Learned estimates of DFT results for known or invented materials (not first-principles results).

- In0.8125Ga0.1875P0.625Sb0.375/Al0.375Ga0.625Sb on GaSb(001): ML-HSE06+SOC (remark: this method failed a lab check) VBM of In0.8125Ga0.1875P0.625Sb0.375 relative to Al0.375Ga0.625Sb -0.23 eV
- zinc oxide (10-10)/tungsten disilicide interface: ML-r²SCAN with HSE06 band edges (remark: this method failed a lab check) ΦBn -0.14 eV
- Al4Y2Sr6O15 (space group C2, No. 5), dysprosium dopant on a strontium site, at the chemical potential limit most favorable to the defect: ML-r²SCAN with HSE06 band edges (remark: further charges may be stable) defect formation energy E^f for a mid-gap Fermi level -0.84 eV
- β-(Al0.375Ga0.625)2O3/β-AlGaO3 heterojunction grown on β-AlIn0.5Ga0.5O3(−201): an ML model of a dielectric-dependent hybrid+SOC (remark: this method failed a lab check) VBM of β-Al0.75Ga1.25O3 relative to β-AlGaO3 0.07 eV
- NbInB2O6 (space group Pmn21, No. 31): ML-r2SCAN formation enthalpy -2.43 eV per atom
- In0.5Al0.25Ga0.25As/InAsSb (Sb fraction 0.5) heterojunction grown on GaSb(001): ML-HSE06+SOC (remark: this method failed a lab check) VBM of In0.5Al0.25Ga0.25As relative to InAs0.5Sb0.5 -0.45 eV
- Cr2NiSnO8 (space group P212121, No. 19): ML-r2SCAN effective hole mass 8.2 m0
- Pd2Nb3 (space group Immm, No. 71), neutral palladium vacancy, Pd-rich limit: ML-r2SCAN defect formation enthalpy ΔHf 2.63 eV
- RbBH3 (space group P63/mmc, No. 194): ML-r²SCAN+U+rVV10 and HSE06 static εr 5.23
- a-SiO2/beryllium oxide/a-HfO2 heterostructure with an interlayer cation sheet density of 10.9×10¹⁴ cm⁻²: ML-r2SCAN (remark: a learned potential made the glass; this method failed a lab check; the HfO2 is largely crystalline) threshold voltage shift ΔVth 0.054 V
- Au2Al (space group Cmcm): ML-r2SCAN predicted band gap 0.00 eV
- Si11B3WN19 (space group R-3, No. 148): ML-r2SCAN static εr 8.2